Estimates for ideal, clean interfaces

| Formula | Method | Remark | Work of separation [J/m²] |
|---|---|---|---|
| P42/mnm SnO2(100) on Cmce KO(110) | ML-predicted r2SCAN+rVV10 | - | 1 |
| CuAl2-structured W2B(101) with a Ru(0001) overlayer | ML-predicted r2SCAN+rVV10 | this method has passed no lab check, and failed one on pairs that react | 5.5 |
| TiH2(101) (I4/mmm)/CoPt(100) (P4/mmm) junction | ML-predicted r2SCAN+rVV10 | - | 3.9 |
| NiSi(001) (Pnma)/PtSn(10-10) (P6_3/mmc) junction | ML-predicted r2SCAN+rVV10 | - | 2.2 |
| VIr3(100) (Pm-3m)/Si(100) (Fd-3m) junction | ML-predicted r2SCAN+rVV10 | this method failed a lab check: work of separation | 5.9 |
| orthorhombic perovskite-structured NaTaO3(001) with a TiAl(101) overlayer | ML-predicted r2SCAN+rVV10 | this method failed a lab check: a work of adhesion's change between two substrates | 1.8 |
| P41212 Ti5Si4(101) on I4/mmm Sr4As2O(001) | ML-predicted r2SCAN+rVV10 | this method failed a lab check: work of separation | 1.2 |
| W5Si3-structured W5Si3(101) with a Zn(0001) overlayer | ML-predicted r2SCAN+rVV10 | this method has passed no lab check, and failed one on pairs that react | 2.7 |
| Fm-3m ZrN(100) on Fd-3m Bi2Ir2O7(100) | ML-predicted r2SCAN+rVV10 | - | 2.8 |
| PrCd(100) (Pm-3m)/MgO2H2(0001) (P-3m1) junction | ML-predicted r2SCAN+rVV10 | this method failed a lab check: work of separation | 0.6 |
| TiC(100) (Fm-3m)/RuO2(100) (P4_2/mnm) junction | ML-predicted r2SCAN+rVV10 | - | 2.5 |
| Li(110) (Im-3m)/Pd3Te2(110) (Cmcm) junction | ML-predicted r2SCAN+rVV10 | - | 2.2 |